# Learned estimates of DFT results for known or invented materials (not simulated directly)

ML-r2SCAN+rVV10 run on hexagonal Ge2I3Br [P63mc] finished: predicted band gap with spin-orbit coupling = 1.94 eV
ML-r2SCAN+rVV10 run on trigonal Cs3Rb3Sb4Br18 [P-3c1] finished: predicted band gap with spin-orbit coupling = 1.77 eV